Estimates, from a fitted model

Columns: ML-estimated forbidden gap [eV]; ML-estimated bulk modulus [GPa]; ML-estimated atomic volume [Å^3]; ML-estimated melting point [K]
Bi3B0.94N0.06TeO9 2.7 71 14.01 1200
Si0.0299Sn0.9671Se 0.9 33 26.7 1000
SrCeSe3 (strontium cerium selenide) 1.6 51 28.8 1600
Tm0.01Co0.99Rh2O4 (thulium cobalt rhodium oxide) (Fd-3m, no. 227) 2.0 200 10.95 1800
Y0.041In0.03Ga0.56Al0.369N 3.9 190 11.49 2100
NaSr0.3Mg0.7Sb 0.9 31 28.6 1100
Li6Yb0.95Tm0.05B3O9 3.9 80 9.76 1500
K4CdBAsP2 1.7 19 29.8 940
RbYb2CuSe4 (rubidium ytterbium copper selenide) 1.2 49 25.5 1400
BaCo0.35Cu0.65SO (Cmcm) 1.2 67 18.64 1400
BiTeClO3 3.1 42 17.82 950
LaNb0.16Co0.84O3 1.2 150 11.78 1900
Ga3Ag5Se7 1.4 49 24.1 1100
Sb2Te2Se0.75S0.25 0.41 40 30.1 840
BaFe2P1.92As0.08 (I4/mmm, no. 139) 0.43 78 18.37 1700
Si0.026Ge0.966Sn0.0078Tl0.0002 0.69 73 22.8 960